# Approximate values from a learned model for known or invented materials (not first-principles results)

Q: What does ML-r2SCAN+rVV10 give for a-Sn<sub>0.41</sub>Hf<sub>0.26</sub>S<sub>0.33</sub> (remark: a learned potential made the glass)?
A: The tensile modulus is 55 GPa.

Q: What does ML-r²SCAN give for the (211) surface of SrAg2F4 in I41/a?
A: The ionization potential (IP) is 5.61 eV.

Task: estimate the ML-HSE result for SnAs<sub>2</sub>RuSO<sub>6</sub>F<sub>4</sub> in P-1.
Answer: predicted energy gap 2.39 eV

Task: estimate the ML-r²SCAN result for beryllium in platinum at 900 K.
Answer: GB segregation free energy -0.36 eV